Crystal & Space group & Method & Result \\
\hline
CaVSb4 & P21/m & ML-r²SCAN & percentage of solar radiation absorbed by an opaque slab 45.8 % \\
AuNbS2 & P63/mmc & ML-r²SCAN & average sound velocity 2.81 km s⁻¹ \\
Y2IrMg & Fm-3m & ML-r²SCAN & reflectivity at the dip wavelength 32.8 % \\
Ca7LaZn8Cu4As12 & Cmmm & ML-r²SCAN+rVV10 & elastic modulus 101 GPa \\